Estimates from a network trained on simulations for known or invented materials.

With ML-r2SCAN, we obtain for Cu5AuGe5BO18 (space group P1) (remark: without LO-TO splitting) a maximum zone-center phonon frequency (no LO-TO splitting) of 1030 cm-1.
Calculations on K2MoO4 (space group P32) with ML-r2SCAN (remark: without LO-TO splitting) yield a maximum zone-center phonon frequency (no LO-TO splitting) of 920 cm-1.
Calculations on BaMn2Se2S10 (space group Ima2) with ML-r²SCAN+rVV10 (remark: without LO-TO splitting) yield a maximum zone-center phonon frequency (no LO-TO splitting) of 472 cm-1.
Calculations on ZnSn2O5 (space group C2) with ML-r²SCAN+U (remark: without LO-TO splitting) yield a maximum zone-center phonon frequency (no LO-TO splitting) of 717 cm-1.
Calculations on Ba2Pd3O8 (space group P21/m) with ML-r²SCAN0 (remark: without LO-TO splitting) yield a maximum zone-center phonon frequency (no LO-TO splitting) of 661 cm-1.
Calculations on Lu10Hf5Cu3Ni2O30 (space group P-1) with ML-r²SCAN+U (remark: without LO-TO splitting) yield a maximum zone-center phonon frequency (no LO-TO splitting) of 717 cm-1.
With ML-r²SCAN+rVV10, we obtain for Na2CdGeS4 (space group I-4) (remark: without LO-TO splitting) a maximum zone-center phonon frequency (no LO-TO splitting) of 381 cm-1.
Calculations on NbVO5 (space group P4/n) with ML-r2SCAN (remark: without LO-TO splitting) yield a maximum zone-center phonon frequency (no LO-TO splitting) of 1002 cm-1.